Sc15V5Cr8Ru8 [C2/m] by ML-r2SCAN meta-GGA -> largest spin moment within a sphere 2.81 μB
VFeC [P-62m] by ML-r2SCAN meta-GGA -> largest spin moment within a sphere 1.93 μB
Zr5FePt4 [C2/m] by ML-r2SCAN meta-GGA -> largest spin moment within a sphere 1.94 μB
ZrCu8Pd9Pt10 [I-4m2] by ML-r2SCAN meta-GGA -> largest spin moment within a sphere 0.29 μB
BeW2Mo2O12 [P1] by ML-r2SCAN+U -> largest spin moment within a sphere 0.50 μB
USnS3 [Pnma] by ML-r2SCAN meta-GGA -> largest spin moment within a sphere 1.89 μB
Ta4MnPt5 [P4/mmm] by ML-r2SCAN meta-GGA -> largest spin moment within a sphere 4.08 μB
Al4Zn9FeCo2N8 [P2_1/m] by ML-r2SCAN meta-GGA -> largest spin moment within a sphere 2.29 μB
Cu(VF6)2 [P-1] by ML-r2SCAN+U+rVV10 -> largest spin moment within a sphere 0.81 μB
YScCr2Hg8 [Pmc2_1] by ML-r2SCAN meta-GGA -> largest spin moment within a sphere 3.79 μB
VZnF6 [P2_1/c] by ML-r2SCAN+U+rVV10 -> largest spin moment within a sphere 0.76 μB
Y10FePb3 [P63/mmc] by ML-r2SCAN meta-GGA -> largest spin moment within a sphere 2.33 μB
LiGdMo3O8 [P3m1] by ML-r2SCAN+U -> largest spin moment within a sphere 6.90 μB
Bi3CrNb [C2/m] by ML-r2SCAN meta-GGA -> largest spin moment within a sphere 3.14 μB
Ti4Mn2S3N3 [P2_12_12] by ML-r2SCAN meta-GGA -> largest spin moment within a sphere 3.66 μB
Ti2MnIr2MgO2 [P-4m2] by ML-r2SCAN meta-GGA -> largest spin moment within a sphere 3.69 μB